Machine-learning estimates, not calculations

estimated r²SCAN+rVV10 run on triclinic HfZrO₄ (001) [baddeleyite (001)]/MgTi₂O₅ (110) finished: work of separation = 1.5 J/m²
estimated r²SCAN+rVV10 run on P-62m Pt2Ge(10-10) on Fm-3m Pt(100) finished: work of separation = 3.9 J/m²
estimated r²SCAN+rVV10 run on Pd₄S (001)/Nb₃Si (100) finished: work of separation = 4.8 J/m²
estimated r²SCAN+rVV10 run on Si₃Ge (112) [diamond structure (110)]/LiBr (110) finished: work of separation = 0.7 J/m²